Machine-learning estimates for real and hypothetical materials (not calculations).

When Ba2Ca2BiAsSe in I4mm is calculated with ML-r²SCAN+rVV10, the hole effective mass in the ab plane is 0.59 m₀.